- β-In0.5Al0.5GaO3/β-Ga1.5Al0.5O3 heterojunction grown on β-Al0.75In0.25GaO3(−201): an ML model of a dielectric-dependent hybrid + SOC (remark: this method failed a lab check) valence band offset ΔEv (positive if lower in β-Al0.5Ga1.5O3) 0.42 eV
- β-Sc1.25In0.25Ga0.5O3/β-AlGaO3 heterojunction grown on β-AlGaO3(010): an ML model of a dielectric-dependent hybrid + SOC (remark: this method failed a lab check) valence band offset ΔEv (positive if lower in β-AlGaO3) 0.14 eV
- β-Al0.5In0.25Ga1.25O3/β-Al1.25In0.25Ga0.5O3 heterojunction grown on β-Al0.75In0.5Ga0.75O3(001): an ML model of a dielectric-dependent hybrid + SOC (remark: this method failed a lab check) valence band offset ΔEv (positive if lower in β-Al1.25In0.25Ga0.5O3) 0.30 eV
- sodium antimonate/strontium stannate heterojunction grown on SrSnO3(001): an ML model of a dielectric-dependent hybrid + SOC (remark: this method failed a lab check) valence band offset ΔEv (positive if lower in SrSnO3) 0.14 eV
- β-In0.5Al1.5O3/β-AlGaO3 heterojunction grown on β-Al0.75Ga1.25O3(001): an ML model of a dielectric-dependent hybrid + SOC (remark: this method failed a lab check) valence band offset ΔEv (positive if lower in β-AlGaO3) -0.04 eV
- SrZr0.25Sn0.75O3/Pb0.5Ba0.5TiO3 heterojunction grown on Ba0.5Sr0.5TiO3(001): an ML model of a dielectric-dependent hybrid + SOC (remark: this method failed a lab check) valence band offset ΔEv (positive if lower in Ba0.5Pb0.5TiO3) -1.63 eV
- β-Ga2O3/β-Ga0.75Al1.25O3 heterojunction grown on β-Al0.75Ga1.25O3(−201): an ML model of a dielectric-dependent hybrid + SOC (remark: this method failed a lab check) valence band offset ΔEv (positive if lower in β-Al1.25Ga0.75O3) 0.32 eV
- β-Al0.5In0.25Ga1.25O3/β-AlGaO3 heterojunction grown on β-AlGaO3(001): an ML model of a dielectric-dependent hybrid + SOC (remark: this method failed a lab check) valence band offset ΔEv (positive if lower in β-AlGaO3) 0.24 eV